Machine-learning estimates, not calculations

estimated r2SCAN+rVV10 predicts that cubic SrZrO3(100) on LaP(100) has a W_sep of 1.74 J m-2.
estimated r2SCAN+rVV10 gives RuAl(100) on LaCuOS(101) (remark: this method failed a lab check: work of separation) a W_sep of 2.34 J m-2.
estimated r2SCAN+rVV10 gives C2/m Ni3Sn4(20-1) on Pm-3m TmAu(100) a W_sep of 2.83 J m-2.
estimated r2SCAN+rVV10 predicts that Ti2InN(10-10) on TaRu(101) has a W_sep of 2.19 J m-2.
estimated r2SCAN+rVV10 gives P63/mmc Sr(0001) on R-3m NaN3(11-20) (remark: this method failed a lab check: work of separation) a W_sep of 0.51 J m-2.
estimated r2SCAN+rVV10 gives P63/mmc Ti2AlC(0001) on P63/mmc Zr3Al3C5(0001) a W_sep of 3.45 J m-2.
estimated r2SCAN+rVV10 predicts that Fm-3m Co2FeAl(110) on P-4m2 InGaP2(100) [zincblende (110)] (remark: this method failed a lab check: work of separation) has a W_sep of 2.62 J m-2.
estimated r2SCAN+rVV10 gives TiSe2(0001) on LaGaO3(110) (remark: this method failed a lab check: work of separation) a W_sep of 0.33 J m-2.
estimated r2SCAN+rVV10 predicts that PtTe2(0001) on NiAs(10-10) has a W_sep of 0.58 J m-2.
estimated r2SCAN+rVV10 predicts that Pcca BiGaO3(001) on R-3c LaAlO3(01-12) has a W_sep of 1.61 J m-2.
estimated r2SCAN+rVV10 predicts that Ga(111) on LiTl(110) has a W_sep of 1.32 J m-2.
estimated r2SCAN+rVV10 predicts that OsSb2(010) on TlI(010) has a W_sep of 0.34 J m-2.